# A fitted model's guesses (not simulated directly)

With ML-hybrid DFT (HSE06), we obtain for K3HF2 (space group I4/mmm) a predicted band gap of 5.28 eV.
Calculations on C6H6CaClN4O4 (space group P-1) with ML-r2SCAN+rVV10 yield a mean electron effective mass of 10.1 electron masses.
With ML-r2SCAN+rVV10, we obtain for tetragonal Ba2Nb5O9(001)/orthorhombic As2SO6(001) (remark: this method failed a lab check) a work of separation of 0.81 J/m².
With ML-r2SCAN+rVV10, we obtain for amorphous W0.54Zn0.46O2.08 (remark: a learned potential made the glass) a density of 5.88 g/cm³.
Calculations on a β-Ga1.5Al0.5O3/β-Al0.25In0.25Ga1.5O3 heterostructure grown on β-Al0.5Ga1.5O3(010) with an ML model of a dielectric-dependent hybrid+SOC (remark: this method failed a lab check) yield a hole barrier from the first layer into the second of 0.03 eV.
Calculations on B4Ga3S12Tl (space group P21/c, no. 14) with ML-r2SCAN+rVV10 yield a formation energy of -0.56 eV per atom.
Calculations on O vacancy in AgTa3O8 (space group P31m) with ML-hybrid DFT (HSE06) (remark: further charges may be stable) yield a transition level above valence band (+1/0) of 2.99 eV.
With ML-HSE06+SOC, we obtain for a Ga0.875Al0.125As/In0.5Al0.125Ga0.375As heterostructure grown on In0.375Al0.625As(001) (remark: this method failed a lab check) an electron barrier from the first layer into the second of -0.23 eV.
With ML-r2SCAN+rVV10, we obtain for PdTe2/ML ZrS2 a unrelaxed work of separation of 0.26 J/m².
With ML-DFT (r2SCAN), we obtain for the interface between largely disordered Lu3Pd and amorphous HfO2, with 4.5 interfacial O atoms per nm² (remark: a learned potential made the glass; this method failed a lab check) an effective work function of 3.38 eV.
With an ML model of a learned potential, we obtain for amorphous Ge0.19Te0.58Se0.23 a density of 5.02 g/cm³.
With ML-DFT (r2SCAN), we obtain for a GaSc5Sn2(0001) slab (space group P-3m1, no. 164) a work function of 3.13 eV.
Calculations on a CaSnO3/LaSc0.5Ga0.5O3 heterostructure grown on KTaO3(001) with an ML model of a dielectric-dependent hybrid+SOC (remark: this method failed a lab check) yield a hole barrier from the first layer into the second of -0.81 eV.
With ML-DFT (r2SCAN), we obtain for the Ag_Sn–Sn_Ag double antisite in AgGaO2Sn (space group C2/m, no. 12) (charge: 0) an energy to exchange two nearby atoms of 1.25 eV.
With ML-DFT (r2SCAN), we obtain for a KP2Ta(010) slab (space group C2/c, no. 15) an ionization potential of 3.98 eV.
With ML-r2SCAN with HSE06 band edges, we obtain for the interface between ErAu and Si(110), with interfacial H (remark: this method failed a lab check; 4f levels left out) an electron barrier of 0.41 eV.
Calculations on amorphous Si51Mo49 oxide with ML-r2SCAN+rVV10 (remark: a learned potential made the glass) yield a density of 3.45 g/cm³.
Calculations on Pt3Hf on amorphous SiO2 with ML-DFT (r2SCAN) (remark: a learned potential made the glass; this method failed a lab check) yield an effective work function of 4.59 eV.
With ML-DFT (r2SCAN), we obtain for the (201) surface of K3AsS3 (space group P213) an ionization potential of 3.84 eV.
With ML-r2SCAN+rVV10 on a learned potential's paths, we obtain for indium vacancy migration in InLiS2 (space group R-3m, no. 166) (ion charge: 3, path: the easiest) a migration barrier of 1.09 eV.
With ML-r2SCAN+rVV10 with HSE06 band edges, we obtain for CuZn(110) on YAlO3(010) (orthorhombic perovskite structure) an electron barrier of 3.85 eV.
Calculations on Os6PrRe12Th2Zr6 (space group P1, no. 1) with ML-DFT (r2SCAN) yield a bulk modulus of 239 GPa.
With an ML model of a dielectric-dependent hybrid+SOC, we obtain for a β-AlGa0.75In0.25O3/β-Ga2O3 heterostructure grown on β-In0.25Ga1.75O3(−201) (remark: this method failed a lab check) an electron barrier from the first layer into the second of -0.66 eV.
With ML-DFT (r2SCAN), we obtain for a single chromium impurity atom in Ti (space group P63/mmc, no. 194) a heat of solution from its element of 0.58 eV.